Within ML-DFT (r2SCAN), Rb2SrSm2O5 (space group P-1, no. 2) (remark: without LO-TO splitting) is found to have a top optical phonon of 512 cm-1.

V3O7(OH) (space group P21/m) was studied in ML-r2SCAN+U (remark: without LO-TO splitting), where its top optical phonon equals 3723 cm-1.

CdGaSbTe (space group R3m, no. 160) was studied in ML-hybrid DFT (HSE06) (remark: without LO-TO splitting), where its top optical phonon equals 211 cm-1.

Within ML-r2SCAN+rVV10, Th3Sc4 (space group I-43d, no. 220) (remark: without LO-TO splitting) is found to have a top optical phonon of 186 cm-1.

Within ML-r2SCAN+U, FeZn2SiO8 (space group Cmmm, no. 65) (remark: without LO-TO splitting) is found to have a top optical phonon of 880 cm-1.

MgMoO4 (space group C2/m) was studied in ML-PBE0 (remark: without LO-TO splitting), where its top optical phonon equals 1026 cm-1.

Within ML-DFT (r2SCAN), Ba2SrTiAl10O20 (space group C2/m, no. 12) (remark: without LO-TO splitting) is found to have a top optical phonon of 961 cm-1.

Sm2ZnO4 (space group Pnma) was studied in ML-DFT (r2SCAN) (remark: without LO-TO splitting), where its top optical phonon equals 688 cm-1.

SrPt4 (space group I4/mmm) was studied in ML-DFT (r2SCAN) (remark: without LO-TO splitting), where its top optical phonon equals 208 cm-1.

KAu2Cd4 (space group P4_2/mnm, no. 136) was studied in ML-DFT (r2SCAN) (remark: without LO-TO splitting), where its top optical phonon equals 151 cm-1.

BaTa2N4 (space group P2_1, no. 4) was studied in ML-hybrid DFT (HSE06) (remark: without LO-TO splitting), where its top optical phonon equals 1007 cm-1.

Within ML-r2SCAN+U, NaLiMn2F6 (space group R3) (remark: without LO-TO splitting) is found to have a top optical phonon of 463 cm-1.

Within ML-r2SCAN+rVV10, Ba3P2S8 (barium orthothiophosphate) (space group R-3m, no. 166) (remark: without LO-TO splitting) is found to have a top optical phonon of 584 cm-1.

Within ML-DFT (r2SCAN), Cu2Ba2SnS6 (space group Cc, no. 9) (remark: without LO-TO splitting) is found to have a top optical phonon of 386 cm-1.

Within ML-r2SCAN+U, AlVBO4 (space group Pnma, no. 62) (remark: without LO-TO splitting) is found to have a top optical phonon of 1084 cm-1.

Sr5Ti3Ge2O15 (space group R-3m) was studied in ML-HSEsol (remark: without LO-TO splitting), where its top optical phonon equals 878 cm-1.

antiperovskite Mg3SbN was studied in ML-DFT (r2SCAN) (remark: without LO-TO splitting), where its top optical phonon equals 440 cm-1.

Within ML-DFT (r2SCAN), SeMoO6 (space group Amm2, no. 38) (remark: without LO-TO splitting) is found to have a top optical phonon of 1012 cm-1.

Within ML-DFT (r2SCAN), AlGd3O6 (space group Pnma, no. 62) (remark: without LO-TO splitting) is found to have a top optical phonon of 771 cm-1.

Within ML-r2SCAN+U, kosmochlor (NaCrSi2O6) (remark: without LO-TO splitting) is found to have a top optical phonon of 1088 cm-1.

Within ML-DFT (r2SCAN), NiCoCrNbO6 (space group I2_12_12_1, no. 24) (remark: without LO-TO splitting) is found to have a top optical phonon of 756 cm-1.

Within ML-DFT (r2SCAN), CaAl2GeO6 (space group P-1) (remark: without LO-TO splitting) is found to have a top optical phonon of 867 cm-1.

CdTiMoO6 (space group P-42_1m, no. 113) was studied in ML-r2SCANh (remark: without LO-TO splitting), where its top optical phonon equals 878 cm-1.

BaCu2Sb2 (space group P4/nmm, no. 129) was studied in ML-DFT (r2SCAN) (remark: without LO-TO splitting), where its top optical phonon equals 175 cm-1.

Ba7Y2As2Ir2O19 (space group P3_121, no. 152) was studied in ML-hybrid DFT (HSE06) (remark: without LO-TO splitting), where its top optical phonon equals 807 cm-1.

Within ML-DFT (r2SCAN), Ti7MoN8 (space group Amm2, no. 38) (remark: without LO-TO splitting) is found to have a top optical phonon of 628 cm-1.

Ra2Sr4Ca12Cl10O3F20 (space group R-3m, no. 166) was studied in ML-DFT (r2SCAN) (remark: without LO-TO splitting), where its top optical phonon equals 492 cm-1.

Within ML-r2SCANh, Li2Zr3Ta2Zn2O14 (space group P-1, no. 2) (remark: without LO-TO splitting) is found to have a top optical phonon of 849 cm-1.

Within ML-DFT (r2SCAN), ScNi3 (space group P-62m, no. 189) (remark: without LO-TO splitting) is found to have a top optical phonon of 295 cm-1.

BaMg4Mn4CoO10 (space group P2_1/c, no. 14) was studied in ML-r2SCAN+U (remark: without LO-TO splitting), where its top optical phonon equals 612 cm-1.

Within ML-DFT (r2SCAN), Pd5Ag4Au (space group P4/mmm, no. 123) (remark: without LO-TO splitting) is found to have a top optical phonon of 207 cm-1.

CeTiO3Br (space group C2/m, no. 12) was studied in ML-DFT (r2SCAN) (remark: without LO-TO splitting), where its top optical phonon equals 731 cm-1.